We used a machine-learned model to estimate what the named method would give for every value below; these are not calculations or measurements. Some random noise has been added.

For a single N4V defect in diamond-cubic Ge after capturing interstitial Zn (remark: all defects neutral), we find the ML-DFT-HSE06 stepwise interstitial binding energy to be 2.0 eV.
The predicted capture energy (drop in energy on adding one neutral interstitial to the neutral cluster) for the Al interstitial bound to a vacancy whose nearest neighbours include two Sn in diamond-cubic Ge, using ML-DFT-HSE06, is 4.31 eV.
For Al on Si's site next to Bi on Si's site in diamond cubic Si (Fd-3m), we find the ML-DFT-HSE06 binding energy (positive if they attract) (between neutral defects) to be 1.7 eV.
If you need the association energy for neutral pair from neutral constituents (positive means attraction) for P on Si's site next to interstitial N in zinc-blende SiGe (F-43m, an ordered alloy), ML-DFT-HSE06 gives 1.02 eV.
Here the association energy for neutral pair from neutral constituents (positive means attraction) for gold at an interstitial site complexed with a substitutional bromine impurity in elemental silicon is given by ML-DFT-HSE06 as about 2.1 eV.
The predicted binding energy (positive if they attract) (between neutral defects) for the complex formed by the Cl interstitial and the Pd interstitial (Cl_i–Pd_i) in diamond-cubic Ge, using ML-DFT-HSE06, is 0.61 eV.
The value we adopt for the ML-DFT-HSE06 binding energy (positive if they attract) (between neutral defects) of the N_Si-Co_i complex in Si-I is 1.4 eV.
The entry for a monovacancy with one In and three Mg substituted in its first shell in germanium records the ML-DFT-HSE06 vacancy-dopant cluster binding energy (amount by which the neutral cluster lies below all its isolated neutral parts) as 4.44 eV.
Method: ML-DFT-HSE06; property: neutral-interstitial binding energy; structure: a monovacancy with four Te substituted in its first shell in diamond-cubic Ge (Fd-3m) after capturing interstitial C; value: 0.75 eV.
For reference, the ML-DFT-HSE06 Eb (isolated defects minus complex) for neutral pair from neutral constituents for a pair made of germanium-site carbon and silicon-site phosphorus in zinc-blende Si0.5Ge0.5 (ordered alloy) is 0.3 eV.
